Within an ML model of the study of adsorption in HSE06+D4 (starting from r²SCAN+rVV10's structures), the (010) surface plane of titanium platinum oxide (Ti3Pt7O20) in Cmmm is found to have an adsorption energy of H by HSE06+D4 of -2.03 eV.
Within ML-r²SCAN+rVV10, C13H23BN2(100) surface in P2_1 is found to have an ionization energy of 4.82 eV.
Within ML-r2SCAN meta-GGA, aluminum silicon yttrium oxynitride glass (Al0.44Si0.42Y0.14O1.1N0.407) (remark: a learned potential made the glass) is found to have a formation energy of -2.57 eV/atom.
bilayer YAsS4 was studied in ML-r²SCAN+rVV10 (remark: this method failed a lab check), where its work of separation equals 0.228 J/m².
Si0.45Ge0.33Te0.22 glass was studied in ML-r²SCAN+rVV10 (remark: a learned potential made the glass), where its formation energy equals 0.15 eV/atom.
Sc3AgAl3Sn2 intermetallic in P-62m was studied in ML-r2SCAN meta-GGA, where its energy of formation equals -0.47 eV/atom.
Within ML-r²SCAN+rVV10, half-Heusler YPtSb(110) with a rock-salt PaN(100) overlayer (remark: this method failed a lab check) is found to have a work of separation of 1.94 J/m².
Within ML-r2SCAN meta-GGA, Ga3S4 in R-3m is found to have a bulk modulus of 31.2 GPa.
the interface of GaP with AlxGa1−xP (x = 0.125), strained to Al0.0625Ga0.9375P (001) was studied in ML-HSE06+SOC (remark: this method failed a lab check), where its hole barrier from the first layer into the second equals 0.07 eV.
the interface of CdTe with Hg0.3125Zn0.5625Cd0.125Te, strained to CdTe (001) was studied in ML-HSE06+SOC (remark: this method failed a lab check), where its hole barrier from the first layer into the second equals -0.29 eV.
Within ML-r2SCAN meta-GGA, yttrium zirconium technetium oxide (Y7Zr8TcO32) in I-4 is found to have a predicted band gap of 1.09 eV.
Within ML-r2SCAN meta-GGA, the (001) surface of ZnAlGeP3 in P21 is found to have an ionization energy of 5.61 eV.
Within ML-r2SCAN meta-GGA, La6Cu2Sn7 intermetallic in C2/m is found to have an energy of formation of -0.79 eV/atom.
LuAsF6 in R-3 was studied in ML-r2SCAN meta-GGA (remark: without LO-TO splitting), where its top optical phonon equals 577 cm-1.
Within ML-HSE06 hybrid DFT, N on S's site in Bi2AsS2 in C2/m (remark: further charges may be stable) is found to have a transition level above valence band (0/-1) of 0.00 eV.
The (121) surface plane of potassium mercury chloride (K2HgCl4) in Pbam was studied in ML-r²SCAN+rVV10, where its ionization energy equals 6.54 eV.
Within ML-r²SCAN+rVV10, silicon aluminum yttrium oxynitride glass (Si0.66Al0.24Y0.1O0.822N0.672) (remark: a learned potential made the glass) is found to have a formation energy of -2.20 eV/atom.
The (2-1-16) surface plane of vanadium telluride (V2Te3) in R-3 was studied in ML-r²SCAN+rVV10, where its work function equals 4.88 eV.
Within ML-r²SCAN+rVV10, the (01-11) surface of SrMn3S4 in P3121 (from the bulk band edges) is found to have an ionization energy of 5.22 eV.
Within ML-r²SCAN+rVV10 with HSE06 band edges, hexagonal Ta2AlC(0001) deposited on cubic YNiBi(100) (remark: this method failed a lab check) is found to have an electron barrier of 0.16 eV.
Within ML-r²SCAN+rVV10, Cu(111) on LaScO3(010) (remark: this method failed a lab check) is found to have a work of separation of 1.24 J/m².
Within ML-r²SCAN+rVV10, cadmium aluminum tin arsenide (CdAl2SnAs4) in I-4 is found to have an energy of formation of -0.37 eV/atom.
Within ML-HSE06+SOC, the interface of GaxAl1−xAs (x = 0.0625) with InxAl1−xP (x = 0.75), strained to InP (001) (remark: this method failed a lab check) is found to have an electron barrier from the first layer into the second of -0.02 eV.
bilayer HfI2 was studied in ML-r²SCAN+rVV10 (remark: this method failed a lab check), where its work of separation equals 0.257 J/m².
Li2CuCl4 in Imma was studied in ML-r²SCAN+rVV10, where its predicted band gap equals 0.83 eV.
silicon boron aluminum oxynitride glass (Si0.74B0.22Al0.04O0.129N1.161) was studied in ML-r²SCAN+rVV10 (remark: a learned potential made the glass), where its Young's modulus equals 230 GPa.
the a-Ca0.6Sr0.4O/4H-SiC interface was studied in ML-r²SCAN with hybrid band edges (remark: a learned potential made the glass; this method failed a lab check), where its electron barrier equals -0.67 eV.
Within ML-r²SCAN with HSE06 band edges, a Sn dopant on an In site in ordered In1.5Ga0.5O3 in R-3 (remark: further charges may be stable) is found to have a transition level above valence band (+1/0) of 2.94 eV.
Ba70Sr3Ca2Ir5 in Imm2 was studied in ML-r2SCAN meta-GGA, where its energy of formation equals -0.06 eV/atom.
Within ML-r2SCAN meta-GGA, the (101) surface plane of praseodymium molybdenum oxide (Pr3MoO7) in P2_12_12_1 (remark: 4f levels left out) is found to have an ionization energy of 3.91 eV.
C10H8Br2Ge in P2_1 was studied in ML-r²SCAN+rVV10, where its hole mass equals 5.7 m_e.
Within ML-r2SCAN meta-GGA, a dilute Sr solute in Zn in Fm-3m is found to have a heat of solution from its element of 1.08 eV.